Machine-learning estimates, not calculations

{"compound": "4H-SiC", "system": "complex formed by substitutional vanadium on the Si site and a Si interstitial", "method": "ML-predicted HSE06 hybrid DFT", "E_bind for vanadium_Si[1-] + Si_i[2+] -> (vanadium_Si-Si_i)[1+] (energy released on pairing) [eV]": 2.52}